Machine-learning estimates, not calculations

When orthorhombic Ca3Ti2O7(110)/orthorhombic AlInN2(010) [wurtzite (10-10)] is calculated with ML-r2SCAN+rVV10, the interfacial work of separation is 1.35 J/m2.
When hexagonal Ti3SiC2(0001)/orthorhombic InGaN2(100) [wurtzite (11-20)] is calculated with ML-r2SCAN+rVV10 (remark: this method failed a lab check: work of separation), the interfacial work of separation is 4.14 J/m2.
When orthorhombic CoB(110)/cubic NaCl(100) is calculated with ML-r2SCAN+rVV10 (remark: this method failed a lab check: work of separation), the interfacial work of separation is 0.76 J/m2.
We ran ML-r2SCAN+rVV10 on monoclinic Te2O5(001)/monoclinic ZnSiO3(100) and found that its interfacial work of separation is 1.08 J/m2.
When I4/mmm Ca4Sb2O(001) on Fm-3m LiH(100) is calculated with ML-r2SCAN+rVV10, the interfacial work of separation is 0.38 J/m2.
When P63/mmc C(0001) on C2/m NbAs2(20-1) is calculated with ML-r2SCAN+rVV10, the interfacial work of separation is 0.42 J/m2.
We ran ML-r2SCAN+rVV10 on Pm-3n V3Si(110) on P4/mmm FePd(101) and found that its interfacial work of separation is 3.91 J/m2.
When Pmn21 WTe2(001) on F-43m BeSe(111)A is calculated with ML-r2SCAN+rVV10 (remark: this method failed a lab check: work of separation), the interfacial work of separation is 0.43 J/m2.
When F-43m ErNiSb(110) on I4/mmm Sr4As2O(110) is calculated with ML-r2SCAN+rVV10, the interfacial work of separation is 0.99 J/m2.
When Fe(110) on B-terminated aluminium diboride-structured YB2(0001) is calculated with ML-r2SCAN+rVV10 (remark: this method has passed no lab check, and failed one on pairs that react), the interfacial work of separation is 5.71 J/m2.
When cubic LaRu2(111)/orthorhombic Si2N2O(100) is calculated with ML-r2SCAN+rVV10 (remark: this method failed a lab check: work of separation), the interfacial work of separation is 3.2 J/m2.
We ran ML-r2SCAN+rVV10 on monoclinic BaBiO3(111)/cubic RuTe2(110) and found that its interfacial work of separation is 1.49 J/m2.
We ran ML-r2SCAN+rVV10 on rhombohedral Ni3Se2(01-12)/cubic K3AuO(110) (remark: this method failed a lab check: work of separation) and found that its interfacial work of separation is 0.84 J/m2.
When P63/mcm Hf5Ge3(10-10) on Immm Rb2PtS2(001) is calculated with ML-r2SCAN+rVV10 (remark: this method failed a lab check: work of separation), the interfacial work of separation is 0.45 J/m2.
We ran ML-r2SCAN+rVV10 on Co(0001) on C40-structured TaSi2(0001) (remark: this method has passed no lab check, and failed one on pairs that react) and found that its interfacial work of separation is 4.45 J/m2.
When hexagonal NbAu2(10-11)/hexagonal Ru(0001) is calculated with ML-r2SCAN+rVV10, the interfacial work of separation is 4.24 J/m2.